# Predictions of a model fitted to DFT (not first-principles results)

With ML-r2SCAN+U, we obtain for CuHf16Nb7O40 (P-1, triclinic) an E_f of -3.34 eV per atom.
Calculations on the (001) surface of Ni2Pd6B (Pmmm) with ML-r²SCAN yield a workfunction of 4.79 eV.
Calculations on a (001)-oriented surface of In4Po3S (I-42m, tetragonal) with ML-r2SCAN+rVV10 yield a γ_surf of 0.28 J/m^2.
With ML-r²SCAN, we obtain for AlS6P (P63mc) a low-frequency dielectric constant of 5.85.
Calculations on the interface of In0.3125Ga0.6875As0.75P0.25 with In0.25Ga0.75As0.6875P0.3125 on a (001) Al0.125Ga0.875P substrate with ML-HSE06+SOC (remark: this method failed a lab check) yield a conduction band lineup (second layer measured from the first layer) of 0.09 eV.
Calculations on a neutral vacancy on the nitrogen sublattice in CaHfN2 (R-3m, rhombohedral) (under nitrogen-rich conditions) with ML-r²SCAN yield a defect formation enthalpy ΔH_f of 3.49 eV.
Calculations on nitrogen replacing oxygen in LiCuO (I4/mmm, tetragonal) with ML-HSE06 (remark: further charges may be stable) yield an acceptor ionization energy (0/-) of 0.88 eV.
Calculations on the scandium monogermanide (001)/gallium fluoride (01-12) interface with ML-r2SCAN+rVV10 with HSE06 band edges (remark: this method failed a lab check) yield a barrier height Φ_Bn of 0.74 eV.
Calculations on a neutral Rh vacancy in Na3RhO4 (P2/c) (Rh-rich) with ML-r²SCAN yield a defect formation enthalpy ΔH_f of 5.41 eV.
Calculations on CuRu3O12 (R3c, rhombohedral) with ML-HSE06 yield an estimated band gap E_g of 0.00 eV.
Calculations on Nb2P4Se6S (I4/m, tetragonal) with ML-r²SCAN yield a shear modulus of 13.3 GPa.
With ML-HSE06, we obtain for the (101) surface of BaNiPtO4 (Imma) (from the bulk band edges) an ionisation energy of 2.80 eV.
With ML-r2SCAN+rVV10 with HSE06 band edges, we obtain for copper (001) on top of calcium titanate (001) a barrier height Φ_Bn of 0.22 eV.
Calculations on a neutral vacancy on the oxygen sublattice in Ca2RuSbO6 (C2/m, monoclinic) (under oxygen-rich conditions) with ML-r²SCAN yield a defect formation enthalpy ΔH_f of 3.90 eV.
Calculations on zirconium replacing fluorine in C7NF24 (P-1, triclinic) with ML-r2SCAN with HSE06 band edges (remark: further charges may be stable) yield an acceptor ionization energy (0/-) of 6.13 eV.
With ML-r2SCAN with HSE06 band edges, we obtain for ZrB12 on Si(001), with segregated Li (remark: this method failed a lab check) a barrier height Φ_Bn of 0.26 eV.
With ML-r²SCAN, we obtain for amorphous Zn87As9Al4 oxide (remark: a learned potential made the glass) a static dielectric constant ε_0 of 11.9.
Calculations on Co4Ge (I4/m, tetragonal) with ML-GGA-PBEsol yield a bulk modulus B of 220 GPa.
With ML-r²SCAN, we obtain for Nb6AlZn (Amm2, orthorhombic) an estimated band gap E_g of 0.00 eV.
Calculations on amorphous Hf92Ti4Si4 oxide with ML-r2SCAN with HSE06's shift (remark: a learned potential made the glass; this method failed a lab check) yield an estimated Tauc optical gap of 4.73 eV.
With ML-r2SCAN with HSE06 band edges, we obtain for sulfur replacing fluorine in NH4CsF2 (Pnma, orthorhombic) (remark: further charges may be stable) a (+/0) donor level above the valence band of 3.32 eV.
Calculations on Ba2SiSe5 (Cm, monoclinic) with ML-r2SCAN+rVV10 yield a bulk modulus B of 30.5 GPa.
With ML-r2SCAN+rVV10, we obtain for amorphous Al52Zr48 oxynitride with 63% N (remark: a learned potential made the glass) a Young's modulus of 164 GPa.
With ML-r2SCANh, we obtain for NaSm4As3O14 (I4_1/amd, tetragonal) an electronic part of the relative permittivity (ε_el) of 3.39.
With ML-r²SCAN, we obtain for RbSc3Nb2Te2O16 (P2/c, monoclinic) a bulk modulus B of 102 GPa.
With ML-r2SCAN+rVV10 with HSE06 band edges, we obtain for bismuth selenide monolayer on an iridium (110) electrode (remark: this method failed a lab check) a barrier height Φ_Bn of -0.53 eV.
With ML-r2SCAN+rVV10, we obtain for Ba2AuSb2 (P-1, triclinic) a plasma energy ħω_p of 0.57 eV.
Calculations on the interface of strontium hafnate with Y0.5Bi0.5ScO3 on a (001) PbZrO3 substrate with an ML model of a dielectric-dependent hybrid+SOC (remark: this method failed a lab check) yield a valence band lineup (first layer measured from the second layer) of -1.19 eV.
Calculations on Mn6O7F5 (Cm, monoclinic) with ML-r2SCAN+U yield a m_h of 9.7 mₑ.
With ML-r²SCAN, we obtain for GaTa on amorphous Al2O3 with 4.5 O/nm² between them (remark: a learned potential made the glass) a W_sep (unrelaxed) of 2.23 J/m^2.
Calculations on U3Al2O (I4/mmm, tetragonal) with ML-r²SCAN yield an estimated band gap E_g of 0.00 eV.
With ML-r2SCAN with HSE06 band edges, we obtain for antimony replacing phosphorus in Mg2ZnP2 (P3m1, trigonal) (remark: further charges may be stable) an acceptor ionization energy (0/-) of 1.73 eV.